# Machine-learning estimates for real and hypothetical materials (not first-principles results)

With ML-DFT (r2SCAN), we obtain for Sr₃Ca₃HfO₈ (strontium calcium hafnium oxide) (P4mm) an average linear thermal expansion coefficient at 300 K of 10.7 ppm/°C.
With ML-r2SCAN+rVV10, we obtain for non-crystalline SiO₂–Nb₂O₅–B₂O₃ (64.9 mol% SiO₂, 21.6 mol% Nb₂O₅, 13.5 mol% B₂O₃) (remark: a learned potential made the glass) a density of 2.85 g/cm^3.
Calculations on Sb_Ge in RbGeF₅ (Cmce) with ML-hybrid DFT (HSE06) (remark: further charges may be stable) yield a (+/0) CTL above the VBM of 5.30 eV.
With ML-r2SCAN+rVV10, we obtain for non-crystalline SiO₂–CaO (87 mol% SiO₂, 13 mol% CaO) (remark: a learned potential made the glass) an energy of formation of -3.02 eV/atom.
With ML-DFT (r2SCAN), we obtain for Ba₂GeN₂ (Pmm2) an estimated bandgap energy of 0.00 eV.
With ML-hybrid DFT (HSE06), we obtain for the TeTiFeO₆ (101̄0) surface (P3̄1c) (from the bulk band edges) an E_vac − E_VBM of 6.02 eV.
Calculations on intermetallic Pt₅TlBe (P4/mmm) with ML-PBEsol + spin-orbit coupling yield an intrinsic resistivity at 300 K of 24.3 μΩ-cm.
Calculations on the rhodium(III) oxide (102̄) surface (P2₁/c) (from the bulk band edges) with ML-DFT (r2SCAN) yield an E_vac − E_VBM of 5.54 eV.
Calculations on RbNi2Se3 (R-3m) with ML-DFT (r2SCAN) yield an electron effective mass of 0.45 mₑ.
With ML-DFT (r2SCAN), we obtain for AlZr4In (P-1) an estimated bandgap energy of 0.00 eV.
With ML-hybrid DFT (HSE06), we obtain for Ra₃RbBiO₆ (radium rubidium bismuth oxide) (R3̄c) an estimated bandgap energy of 3.05 eV.
Calculations on Hᵢ in HgSc₂F₆ (mercury scandium fluoride) (Fd3̄m) with an ML model of the study of a defect (r2SCAN+rVV10, against HSE06's band edges) (remark: further charges may be stable) yield a defect formation energy for a midgap Fermi level, minimized over the allowed atomic chemical potentials of 1.85 eV.